Machine-learning estimates, not calculations

We ran ML-predicted HSE06 on a complex of Si at an Al site and a N interstitial in α-Al2O3 (remark: shallow levels aren't counted) and found that its transition level above valence band (+2/+1) is 2.33 eV.
We ran ML-estimated HSE06 on Mo on Hf's site next to interstitial vanadium (V, which isn't a vacancy) in HfO2 in Pca21 (remark: shallow levels aren't counted) and found that its (+2/+1) thermodynamic transition level above the valence band edge is 3.14 eV.
When the O_N-Cl_i complex in wurtzite AlN in P63mc is calculated with ML-estimated HSE06 (remark: shallow levels aren't counted), the ε(+1/0) above the valence band maximum is 2.14 eV.
We ran surrogate HSE06 on Ge on Si's site next to O on Si's site in zinc-blende SiC (remark: shallow levels aren't counted) and found that its transition level above valence band (+1/0) is 1.2 eV.
When a nearest-neighbor pair of a H_i interstitial and As in place of one O atom in α-quartz SiO2 is calculated with estimated HSE06 (remark: shallow levels aren't counted), the position of the +3/+2 level above the VBM is 0.35 eV.
When N at an interstitial site paired with one Hf atom in place of a host Ga atom at nearest-neighbour distance in wurtzite GaN in P63mc is calculated with ML-HSE06 (remark: shallow levels aren't counted), the transition level above valence band (+2/+1) is 0.93 eV.
We ran ML-predicted HSE06 on substitutional Al on the Zn sublattice next to a C_i interstitial in zinc-blende ZnS in F-43m (remark: shallow levels aren't counted) and found that its location of ε(0/-1) above the valence band edge is 2.11 eV.
We ran estimated hybrid DFT (HSE06) on a defect pair of interstitial nitrogen and interstitial vanadium in bixbyite In2O3 (remark: shallow levels aren't counted) and found that its transition level ε(+2/+4) measured from the VBM is 0.65 eV.